Surrogate-model predictions

We ran ML-predicted r2SCAN+rVV10 on cubic TiW(100) [bcc (100)] with a tetragonal CoGa3(001) overlayer and found that its separation work is 4 J m⁻². We ran ML-predicted r2SCAN+rVV10 on hexagonal Zr(0001) with a tetragonal InBi(102) overlayer and found that its separation work is 2.3 J m⁻². When tetragonal CuGaTe2(110) with a cubic LuNiSb(110) overlayer is calculated with ML-predicted r2SCAN+rVV10, the separation work is 1.8 J m⁻². We ran ML-predicted r2SCAN+rVV10 on tetragonal Nb3Si2(100) with a TiSi2(001) [Cmcm] overlayer and found that its separation work is 4 J m⁻².